At the ML-r2SCAN+rVV10 and r2SCAN level, orthorhombic K₂SiAs₂ (space group Ibam) shows a m* (hole polaron) of 1.39 m_0.
At the ML-r2SCAN+rVV10 level, hexagonal Ti₁₀Sn₃Sb₃ (space group P-62m) shows a resistivity–mean free path product (ρλ) of 26.3 ×10⁻¹⁶ Ω m².
According to ML-r2SCAN+rVV10 and r2SCAN, monoclinic Ba₂Zr₃Se₈ (space group C2/m) has a position of the strongest infrared absorption band of 131 1/cm.
At the ML-r²SCAN level, Dy3Co6Sn5 (space group I4/m) (remark: 4f moments left out) shows a saturation magnetisation μ_0M_s of 0.001 T.
According to ML-r²SCAN, Y3Zr3GeO2 (space group P-62m) has an absorptive part ε2 of the complex permittivity for 633 nm light of 18.8.
At the ML-r²SCAN level, orthorhombic Pd₆Ru₅As (space group Cmmm) shows a bulk modulus −V(∂P/∂V) of 224 GPa.
According to ML-r²SCAN, trigonal AgRu₂Zn₃P₂ (space group P3m1) has a bulk modulus −V(∂P/∂V) of 139 GPa.
According to ML-r²SCAN, hexagonal Ca₃Ir₂PdIn₃ (space group P-62m) has an ε2^inter(0.75 eV) of 54.